Machine-learning estimates, not calculations

When Cu2HgGeS4(110) (I-42m) with a ZnSiAs2(110) (I-42d) overlayer is calculated with estimated r2SCAN+rVV10, the work of separation is 0.94 J/m².